Q: What does ML-r2SCAN+rVV10 give for GeSiF6 [Fmmm]?
A: The n-type DOS effective mass is 1.6 m_e.

Q: What does ML-r2SCAN+rVV10 give for CaBaI4 [P2/m]?
A: The n-type DOS effective mass is 1.0 m_e.

Task: estimate the ML-r²SCAN result for NaCs$_2$PO$_4$ [I$\bar{4}$2m, tetragonal].
Answer: n-type DOS effective mass 0.4 m_e

Q: What does ML-r2SCAN+rVV10 give for SbI$_2$H [C2/m, monoclinic]?
A: The n-type DOS effective mass is 0.6 m_e.

Task: estimate the ML-r2SCAN+U result for Pu$_2$Cu$_3$BiMo$_6$O$_{24}$ [I$\bar{4}$m2, tetragonal].
Answer: n-type DOS effective mass 8 m_e

Task: estimate the ML-r2SCAN+U+rVV10 result for VBrCl2 [P-1].
Answer: n-type DOS effective mass 11 m_e

Task: estimate the ML-r2SCAN+rVV10 result for C$_2$H$_6$LaO$_3$PSe [P2$_1$/c, monoclinic].
Answer: n-type DOS effective mass 8 m_e

Q: What does ML-r²SCAN give for Y$_3$Zn$_2$VS$_8$ [R$\bar{3}$m, rhombohedral]?
A: The n-type DOS effective mass is 2.2 m_e.

Q: What does ML-r²SCAN give for Gd4Bi2O9 [I4/m]?
A: The n-type DOS effective mass is 1.7 m_e.

Task: estimate the ML-r2SCAN+rVV10 result for MgIn$_2$Se$_2$S$_2$ [R$\bar{3}$m, rhombohedral].
Answer: n-type DOS effective mass 0.20 m_e

Q: What does ML-r²SCAN give for Rh$_2$GeO$_4$Se [Pbcm, orthorhombic]?
A: The n-type DOS effective mass is 1.3 m_e.

Task: estimate the ML-r²SCAN result for BeZnW$_2$N$_4$ [P$\bar{3}$m1, trigonal].
Answer: n-type DOS effective mass 1.7 m_e

Q: What does ML-r²SCAN give for Na$_2$SrCeF$_8$ [P$\bar{1}$, triclinic]?
A: The n-type DOS effective mass is 38 m_e.

Q: What does ML-r2SCAN+rVV10 give for KYHgCl$_6$ [P$\bar{3}$1c, trigonal]?
A: The n-type DOS effective mass is 1.4 m_e.

Task: estimate the ML-r2SCAN+rVV10 result for K$_2$UOSe$_3$ [Immm, orthorhombic].
Answer: n-type DOS effective mass 8 m_e

Q: What does ML-r²SCAN give for LiCaMgCuP$_2$ [P3m1, trigonal]?
A: The n-type DOS effective mass is 1.7 m_e.